# Output of a DFT surrogate for real and hypothetical materials

Q: What does ML-r2SCAN+rVV10 with HSE06 band edges give for a platinum(111) (Fm-3m) contact on RbErO2(0001) (R-3m) (remark: this method failed a lab check; 4f levels left out)?
A: The electron barrier is 4.4 eV.

Q: What does ML-r2SCAN+rVV10 with HSE06 band edges give for a titanium disilicide (010) (Cmcm) contact on Sr2Sn(100) (Pnma) (remark: this method failed a lab check)?
A: The electron barrier is 0.4 eV.

Task: estimate the ML-r2SCAN+rVV10 with HSE06 band edges result for a trinickel phosphide (110) (I-4) contact on lutetium niobate (110) (C2/c) (remark: this method failed a lab check).
Answer: electron barrier 2.0 eV

Task: estimate the ML-r2SCAN+rVV10 with HSE06 band edges result for a thorium monophosphide (100) (Fm-3m) contact on rhodium trifluoride (01-12) (R-3c) (remark: this method failed a lab check).
Answer: electron barrier 1.4 eV

Task: estimate the ML-r2SCAN+rVV10 with HSE06 band edges result for a Nb2AlC(10-10) (P63/mmc) contact on InGaAs2(112) (P-4m2) [zincblende (110)] (remark: this method failed a lab check).
Answer: electron barrier 0.0 eV

Task: estimate the ML-r2SCAN+rVV10 with HSE06 band edges result for Fm-3m Pt(100) on I-42d AgGaS2(110) (remark: this method failed a lab check).
Answer: electron barrier 0.8 eV

Task: estimate the ML-r2SCAN+rVV10 with HSE06 band edges result for a terbium arsenide (100) (Fm-3m) contact on copper tantalum sulfide (110) (P-43m) (remark: this method failed a lab check; 4f levels left out).
Answer: electron barrier 1.3 eV

Task: estimate the ML-r2SCAN+rVV10 with HSE06 band edges result for a Cu2SnTe3(101) (Imm2) contact on aluminum niobate (001) (C2/m) (remark: this method failed a lab check).
Answer: electron barrier 0.8 eV

Q: What does ML-r2SCAN+rVV10 with HSE06 band edges give for an iron(II,III) oxide (100) (Fd-3m) contact on Na3AgO2(001) (Ibam) (remark: this method failed a lab check)?
A: The electron barrier is 0.7 eV.

Task: estimate the ML-r2SCAN+rVV10 with HSE06 band edges result for a dysprosium(0001) (P63/mmc) contact on indium monoselenide (0001) (P-6m2) (remark: this method failed a lab check; 4f levels left out).
Answer: electron barrier 0.8 eV

Task: estimate the ML-r2SCAN+rVV10 with HSE06 band edges result for a TbHg(100) (Pm-3m) contact on neodymium(III) sulfide (100) (Pnma) (remark: this method failed a lab check; 4f levels left out).
Answer: electron barrier -0.6 eV

Task: estimate the ML-r2SCAN+rVV10 with HSE06 band edges result for a diplatinum silicide (100) (I4/mmm) contact on copper aluminum oxide (01-12) (R-3m) (remark: this method failed a lab check).
Answer: electron barrier 1.9 eV